P213 RhSi(111) on C2/c Li3TaO4(001) by ML-r²SCAN+rVV10 with HSE06 band edges (remark: this method failed a lab check) → electron barrier 2.13 eV
PtSe2(0001)/ScAl3C3(0001) by ML-r²SCAN+rVV10 with HSE06 band edges (remark: this method failed a lab check) → electron barrier 0.93 eV